Properties predicted by machine learning for materials that may not exist.

With ML-DFT (r2SCAN), we obtain for Mg7Cd15Si7Se22S7 [Cm] (remark: without LO-TO splitting) a maximum zone-center phonon frequency (no LO-TO splitting) of 496 1/cm.